According to ML-r²SCAN, BaLaZn2In3Ir3 (Pmm2) (remark: without LO-TO splitting) has a highest-frequency Γ mode without LO–TO splitting of 212 1/cm. According to ML-r²SCAN, Y2C (P-31m, trigonal) (remark: without LO-TO splitting) has a highest-frequency Γ mode without LO–TO splitting of 394 1/cm. At the ML-r²SCAN level, Al3GaCu5SO7 (Pca21, orthorhombic) (remark: without LO-TO splitting) shows a highest-frequency Γ mode without LO–TO splitting of 838 1/cm. According to ML-r2SCANh, CaYIO6 (P-31c, trigonal) (remark: without LO-TO splitting) has a highest-frequency Γ mode without LO–TO splitting of 724 1/cm. At the ML-r²SCAN level, SbAsTe3 (Pnma, orthorhombic) (remark: without LO-TO splitting) shows a highest-frequency Γ mode without LO–TO splitting of 197 1/cm. According to ML-r²SCAN, PrYSc2Sb2 (P-6m2, hexagonal) (remark: without LO-TO splitting) has a highest-frequency Γ mode without LO–TO splitting of 217 1/cm. At the ML-r²SCAN level, Tl6TaVS8 (P-43m) (remark: without LO-TO splitting) shows a highest-frequency Γ mode without LO–TO splitting of 458 1/cm. At the ML-r²SCAN level, Ca3Cu2Zn2Ge4 (P-3m1, trigonal) (remark: without LO-TO splitting) shows a highest-frequency Γ mode without LO–TO splitting of 246 1/cm. At the ML-r²SCAN level, KBePO4 (Pna21, orthorhombic) (remark: without LO-TO splitting) shows a highest-frequency Γ mode without LO–TO splitting of 1209 1/cm. According to ML-r²SCAN, Cu2As2Se3S (C2) (remark: without LO-TO splitting) has a highest-frequency Γ mode without LO–TO splitting of 308 1/cm. At the ML-r2SCAN+rVV10 level, La3CaBi5 (P63/mcm, hexagonal) (remark: without LO-TO splitting) shows a highest-frequency Γ mode without LO–TO splitting of 171 1/cm. At the ML-r2SCAN+U level, SrYMoWO8 (P21/c) (remark: without LO-TO splitting) shows a highest-frequency Γ mode without LO–TO splitting of 869 1/cm. According to ML-r²SCAN, Au4GeSe8 (R-3m, rhombohedral) (remark: without LO-TO splitting) has a highest-frequency Γ mode without LO–TO splitting of 230 1/cm. At the ML-r²SCAN level, HgBe3O4 (Pc, monoclinic) (remark: without LO-TO splitting) shows a highest-frequency Γ mode without LO–TO splitting of 868 1/cm. According to ML-r²SCAN, K2SrP4O12 (I-4, tetragonal) (remark: without LO-TO splitting) has a highest-frequency Γ mode without LO–TO splitting of 1253 1/cm. According to ML-r²SCAN, ScCo3Zn9 (C2/m, monoclinic) (remark: without LO-TO splitting) has a highest-frequency Γ mode without LO–TO splitting of 275 1/cm. According to ML-r2SCANh, VIn2Ag3S6 (P-62m, hexagonal) (remark: without LO-TO splitting) has a highest-frequency Γ mode without LO–TO splitting of 356 1/cm. According to ML-r²SCAN, NaSiBO4 (P63, hexagonal) (remark: without LO-TO splitting) has a highest-frequency Γ mode without LO–TO splitting of 1205 1/cm. According to ML-r²SCAN, PdZn2S3 (Cc, monoclinic) (remark: without LO-TO splitting) has a highest-frequency Γ mode without LO–TO splitting of 346 1/cm. At the ML-r²SCAN level, SrMnZrN3 (P21/m, monoclinic) (remark: without LO-TO splitting) shows a highest-frequency Γ mode without LO–TO splitting of 684 1/cm. According to ML-r2SCAN+U, CuMnSiO4 (F222, orthorhombic) (remark: without LO-TO splitting) has a highest-frequency Γ mode without LO–TO splitting of 955 1/cm. According to ML-r²SCAN, Be2Si2As3Sb (C2, monoclinic) (remark: without LO-TO splitting) has a highest-frequency Γ mode without LO–TO splitting of 541 1/cm. At the ML-r2SCAN+U level, BaCrV2O8 (P-3m1, trigonal) (remark: without LO-TO splitting) shows a highest-frequency Γ mode without LO–TO splitting of 966 1/cm. At the ML-r2SCAN+U level, Cr9Ge8Bi7O40 (P321, trigonal) (remark: without LO-TO splitting) shows a highest-frequency Γ mode without LO–TO splitting of 837 1/cm. At the ML-r2SCAN+rVV10 level, AuCu2AsSe4 (I-42m) (remark: without LO-TO splitting) shows a highest-frequency Γ mode without LO–TO splitting of 230 1/cm. At the ML-r²SCAN level, Hg3CuF6 (P21/c, monoclinic) (remark: without LO-TO splitting) shows a highest-frequency Γ mode without LO–TO splitting of 473 1/cm. At the ML-r2SCAN+rVV10 level, SnSe (Pnma, orthorhombic) (remark: without LO-TO splitting) shows a highest-frequency Γ mode without LO–TO splitting of 187 1/cm. At the ML-r2SCAN+rVV10 level, Ba2AcScTe5 (Cmc21, orthorhombic) (remark: without LO-TO splitting) shows a highest-frequency Γ mode without LO–TO splitting of 228 1/cm. At the ML-r2SCAN+U level, La3MnFe5O14 (P321, trigonal) (remark: without LO-TO splitting) shows a highest-frequency Γ mode without LO–TO splitting of 732 1/cm. At the ML-r²SCAN level, Cu2Al2SeS3 (R-3, rhombohedral) (remark: without LO-TO splitting) shows a highest-frequency Γ mode without LO–TO splitting of 455 1/cm. At the ML-r2SCAN+rVV10 level, Ac4N2Te3 (Pnma, orthorhombic) (remark: without LO-TO splitting) shows a highest-frequency Γ mode without LO–TO splitting of 515 1/cm. According to ML-r²SCAN, MnNb2AlV3 (P-1, triclinic) (remark: without LO-TO splitting) has a highest-frequency Γ mode without LO–TO splitting of 358 1/cm.